Formula, Space group, Case, Functional, Remark, Result
cubic AuZn (100) contact on hexagonal ZnO (10-10), -, -, ML-r2SCAN+rVV10 with HSE06 band edges, this method failed a lab check, Schottky barrier height for electrons 0.1 eV
YAl3N4, P-43m, -, ML-DFT (r2SCAN), -, formation energy from the elements -1.4 eV atom⁻¹
corundum-structured Ga2O3 (0001)–Ca (111) interface, -, -, ML-r2SCAN+rVV10, this method failed a lab check, work of separation 2.5 J/m2
Rb8Y2Nb4S25, Pca21, -, ML-hybrid DFT (HSE06), -, predicted band-gap energy 2.5 eV
"β-(AlxGa1−x)2O3 (x = 0.25)/β-AlxIn1−xGaO3 (x = 0.5) heterojunction, pseudomorphic on β-Al0.25In0.25Ga1.5O3(010)", -, -, an ML model of a dielectric-dependent hybrid with spin–orbit coupling, this method failed a lab check, conduction band discontinuity ΔEc (positive if higher in the second layer) -0.5 eV
Pd3SmSe4, Pm-3n, (110)-oriented surface, ML-DFT (r2SCAN), -, E_surf 0.7 J/m2
Sr3DySbO7, P21/m, -, ML-r2SCAN+U, -, bulk modulus 122 GPa
elemental iron, Fm-3m, dilute solid solution of indium, ML-DFT (r2SCAN), -, heat of solution with respect to the pure elemental solute 1.1 eV